Rough figures, taken from calculations and perturbed at random.

For reference, the approximate r2SCAN segregation energy from bulk Si for the Si-on-Si0.75Ge0.25(001) heterojunction with B incorporated on an interfacial Ge or Si lattice site (1.66 × 10¹⁴ atoms per square centimeter) (remark: the alloy is an ordered stand-in) is about -0.05 eV.
Question: For B substituting for Si at the interface between GaP and the Si(001) substrate (1.69 × 10¹⁴ atoms per square centimeter), what is the segregation energy from bulk Si in approximate r2SCAN? Answer: -0.2 eV.
[approximate HSE06] The segregation energy from bulk Si for Sb substituting for Ge or Si at the Ge/Si(111) heterointerface (1.95 × 10¹⁴ atoms per square centimeter) is 0.04 eV.
For a system consisting of O as an interstitial at the interface of Si0.5Ge0.5 on Si(110) (1.19×10¹⁴ per cm²) (remark: the alloy is an ordered stand-in), the approximate HSE06 interfacial segregation energy relative to bulk Si0.5Ge0.5 is about 0.10 eV.
In approximate HSE06, the interfacial segregation energy relative to bulk Al0.5Ga0.5As associated with indium substituted for aluminum or gallium at the interface between Al0.5Ga0.5As and the GaAs(001) substrate (1.56 × 10¹⁴ atoms per square centimeter) is about 0.05 eV.
Using approximate r2SCAN, we find that the interfacial segregation energy relative to bulk Al0.25Ga0.75As for manganese substituted for aluminum or gallium at the interface between Al0.25Ga0.75As and the GaAs(001) substrate (1.56 × 10¹⁴ atoms per square centimeter) is about 0.01 eV.
For Na as an interstitial at the interface of GaAs on Ge(110) (1.46×10¹⁴ per cm²), we find the approximate HSE06 interfacial segregation energy relative to bulk GaAs to be -0.14 eV.
